Estimates for ideal, clean interfaces

formula  method  remark  work of separation [J/m²]
B2 HoHg (100)/hexagonal Zn (0001) interface  ML-r2SCAN+rVV10  -  2.19
P63/mmc Ta2GaC(0001) on Fd-3m ZrMo2(110)  ML-r2SCAN+rVV10  -  4.65
orthorhombic Ag2BaSnSe4 (001)/chalcopyrite CaGeN2 (110) interface  ML-r2SCAN+rVV10  -  0.7
hexagonal TaB2 (0001)/hexagonal Ba4Ta2O9 (0001) interface  ML-r2SCAN+rVV10  this method failed a lab check: work of separation  0.69